Estimated by a model fitted to DFT

formula & theory & work of separation [J/m²] \\
\hline
Fm-3m ScB12(110) on Cmcm ScGe(001) & surrogate r²SCAN+rVV10 & 2.8 \\
I4/mcm Cr5B3(101) on I4/mcm Ta2Ni(101) & surrogate r²SCAN+rVV10 & 5.8 \\